# Approximate values from a learned model for real and hypothetical materials (not simulated directly)

ML-r2SCAN with HSE06 band edges run on Sr₂GeO₄ (Pna2₁), Al atom occupying a Ge lattice site, optimal growth conditions for forming the defect (remark: further charges may be stable) finished: E_form (E_F at midgap) = -0.28 eV
ML-r2SCAN with HSE06 band edges run on Mg₂HgZnTe₄ (I4̄2m), Zn on the Hg site, optimal growth conditions for forming the defect (remark: further charges may be stable) finished: E_form (E_F at midgap) = 0.00 eV
ML-r2SCAN with HSE06 band edges run on YBiO₃ (R3c), S atom occupying an O lattice site, optimal growth conditions for forming the defect (remark: further charges may be stable) finished: E_form (E_F at midgap) = 2.31 eV
ML-r2SCAN with HSE06 band edges run on AgCuTi₂S₄ (I4̄2m), P atom occupying a S lattice site, optimal growth conditions for forming the defect (remark: further charges may be stable) finished: E_form (E_F at midgap) = 1.31 eV
an ML model of the study of a defect (r2SCAN, against HSE06's band edges) run on SiSnSe₃ (Pnma), Al atom occupying a Si lattice site (remark: further charges may be stable) finished: mid-gap defect formation energy in the most favourable chemical-potential limit = -0.11 eV
an ML model of the study of a defect (r2SCAN, against HSE06's band edges, with one trapped carrier's self-interaction removed) run on AlGeCN (I41/a), interstitial Cu (remark: further charges may be stable) finished: mid-gap defect formation energy in the most favourable chemical-potential limit = 3.87 eV
an ML model of the study of a defect (r2SCAN, against HSE06's band edges) run on Gd₂TeMoO₉ (Amm2), Mo on the Te site (remark: further charges may be stable) finished: mid-gap defect formation energy in the most favourable chemical-potential limit = 0.49 eV
ML-r2SCAN with HSE06 band edges run on Cs₄Cr₂S₅ (P1̄), vacant S site, optimal growth conditions for forming the defect (remark: further charges may be stable) finished: E_form (E_F at midgap) = 1.15 eV
an ML model of the study of a defect (r2SCAN+rVV10, against HSE06's band edges) run on K₂Y₄Sn₂S₁₁ (P4/ncc), N atom occupying a S lattice site (remark: further charges may be stable) finished: mid-gap defect formation energy in the most favourable chemical-potential limit = 2.56 eV
ML-r2SCAN with HSE06 band edges run on ordered MgSe₀.₇₅S₀.₂₅ (I4̄2m), Li atom occupying a Mg lattice site, optimal growth conditions for forming the defect (remark: further charges may be stable) finished: E_form (E_F at midgap) = 0.38 eV
ML-r2SCAN with HSE06 band edges run on thortveitite-type In₂Si₂O₇, I atom occupying an O lattice site, optimal growth conditions for forming the defect (remark: further charges may be stable) finished: E_form (E_F at midgap) = 2.50 eV
ML-r2SCAN with HSE06 band edges run on CuBS₂ (Pna2₁), vacant S site, optimal growth conditions for forming the defect (remark: further charges may be stable) finished: E_form (E_F at midgap) = 2.48 eV
ML-r2SCAN with HSE06 band edges run on CaIn₂O₄ (Fd3̄m), Br atom occupying an O lattice site, optimal growth conditions for forming the defect (remark: further charges may be stable) finished: E_form (E_F at midgap) = 0.37 eV
ML-r2SCAN with HSE06 band edges run on MgGe₂O₅ (C2/c), vacant Mg site, optimal growth conditions for forming the defect (remark: further charges may be stable) finished: E_form (E_F at midgap) = 2.99 eV
ML-r2SCAN with HSE06 band edges run on PtSnSe (Pca2₁), vacant Pt site, optimal growth conditions for forming the defect (remark: further charges may be stable) finished: E_form (E_F at midgap) = 2.10 eV
ML-r2SCAN+rVV10 with HSE06 band edges run on As₂Se₃ (C2/m), S atom occupying a Se lattice site, optimal growth conditions for forming the defect (remark: further charges may be stable) finished: E_form (E_F at midgap) = 0.07 eV